Machine-learning estimates, not calculations

Crystal & Case & Functional & Remark & Distance of the +4/+2 level below the conduction band [eV] \\
\hline
polar orthorhombic HfO2 & Sn substituting for Hf paired with C at a site normally held by O at nearest-neighbour distance & estimated HSE06 & shallow levels aren't counted & 3.3 \\